None of the values below was calculated or measured; each is a machine-learned estimate of what the named method would yield. Some random noise has been added.

The ML-predicted HSE06 defect-pair binding energy (all species neutral, positive for attraction) for a pair of adjacent defects in SiGe, ordered as zinc blende (the real alloy is random) comprising Al on the Ge sublattice and substitutional Be on the Si site is 0.1 eV.
Estimated relaxed adhesion energy (work per area to split the interface, minimized over which surface keeps the impurity) for Ni(111) on PtCoO2(01-12) (delafossite structure) with 4.3 atoms of F per square nanometre trapped beneath the film (remark: not checked against measurements) (ML-predicted r2SCAN): 1.6 J/m2.
The ML-predicted HSE06 total binding energy (energy released on assembling the neutral cluster from isolated neutral defects) for a vacancy decorated with two C and two In on adjacent substitutional sites in Ge is about 2.3 eV.
Result for a defect pair in SiGe with one Re atom in place of a host Si atom next to Cr on the Si sublattice, ML-predicted HSE06 level, defect-pair binding energy (all species neutral, positive for attraction): 0.60 eV.
Density functional theory with ML-predicted r2SCAN puts the segregation energy per atom (most stable interface position minus a position inside the semiconductor) for one Nb atom in an interstitial position at the plane of contact between Er5Si3 and Si(001) (remark: an idealized interface) at about -2.2 eV.
For Si (Fd-3m) with substitutional Mo sitting right next to O on a host lattice site (remark: all defects neutral), the defect-pair binding energy at the ML-predicted HSE06 level of theory is 2.20 eV.
In this work, the bulk-to-interface transfer energy (dopant energy at the best interface site minus that in the semiconductor) for the C_i defect at the interface of Ge(111) with an overlayer of Lu3Si5 (AlB2 type with ordered vacancies) (remark: an idealized interface) at the ML-predicted r2SCAN level is -2.92 eV.
Within ML-predicted r2SCAN, the interface segregation energy (lowest-energy interface site minus semiconductor bulk site) for a single S atom replacing Si at the junction of V3Ge and SiGe(110) (remark: an idealized interface) comes to -2.6 eV.
The ML-predicted r2SCAN result for the relaxed work of adhesion of a layer of TiAl(101) on a substrate of Hf-ended SrHfO3(101) (orthorhombic perovskite structure) with 6.8e14 atoms/cm² of Mn sandwiched between them (remark: not checked against measurements) is about 1.59 J/m2.
Based on ML-predicted r2SCAN, the bulk-to-interface transfer energy (dopant energy at the best interface site minus that in the semiconductor) for one Sn atom in place of a host Si atom at an interface site in the BaGe (relaxed from COD 2311050)/Si(111) stack (remark: an idealized interface) is estimated at -1.13 eV.
What does ML-predicted r2SCAN give for the film-substrate work of separation (including relaxation, with the impurity remaining on the surface where it is more stable) of NiAl(110) deposited over 12.0 atoms/nm² of Cl on NbN(001) (rock salt structure) (remark: not checked against measurements)? 1.1 J/m².
Method: ML-predicted HSE06; property: neutral binding energy (referenced to the two isolated neutral defects, positive if pairing is favoured); structure: Mg on a host lattice site adjacent to an interstitial Pd atom in silicon; value: 2.40 eV.
